Approximate values from a learned model for real and hypothetical materials (not calculations).

## C2NbO2Sc3 (203) in P4/mmm
ML-r2SCAN results
surface formation energy: 1.5 J m⁻²

## a-Ge–Si–Te (27 at.% Ge, 19 at.% Si and 54 at.% Te)
ML-r2SCAN+D3 results
remark: a learned potential made the glass
formation energy per atom: 0.0 eV atom⁻¹

## Co4Hf6La4Sn3Th in Cm
ML-r2SCAN results
bulk modulus B: 81 GPa

## Sc4Se4SO in Pnnm
ML-HSE06+D3 results
estimated band gap Eg: 1.3 eV